Machine-learning estimates, not calculations

| crystal | symmetry | case | functional | remark | result |
|---|---|---|---|---|---|
| zincblende GaP | F-43m | Si–Re complex (Si_{Ga}–Re_{Ga}) | ML-predicted HSE06 hybrid DFT | shallow levels aren't counted | (+1/0) charge transition level above the VBM 1.54 eV |
| corundum (Al2O3) | - | vacancy–Nb complex (V_{O}–Nb_{Al}) | ML-estimated HSE06 hybrid DFT | shallow levels aren't counted | (+2/+1) charge transition level above the VBM 3.57 eV |
| zinc-blende CdTe | F-43m | Sb on Cd's site next to Si on Te's site | surrogate HSE06 hybrid DFT | shallow levels aren't counted | (+1/-1) charge transition level above the VBM 0.5 eV |
| tetragonal GeO2 | - | K–Cu complex (K_{i}–Cu_{Ge}) | ML-predicted HSE06 hybrid DFT | shallow levels aren't counted | (-1/-2) charge transition level above the VBM 1.85 eV |